Properties predicted by machine learning for possibly hypothetical materials.

| crystal | symmetry | case | functional | remark | result |
|---|---|---|---|---|---|
| (Al2O3)0.869(MgO)0.131 glass | - | - | ML-hybrid DFT (HSE06) | a learned potential made the glass | estimated bandgap with tail states 5.12 eV |
| Mo-ended Mo2B(001)/Sn(100) interface | - | - | ML-r²SCAN+rVV10 | this method failed a lab check | separation work 3.22 J/m² |
| (110) NiNb2O6 surface | P-1 | from the bulk band edges | ML-hybrid DFT (HSE06) | - | ionization potential (IP) 8.54 eV |
| Ag2CdSiTeS3 | Cm | - | ML-r²SCAN+rVV10 | - | estimated bandgap 0.95 eV |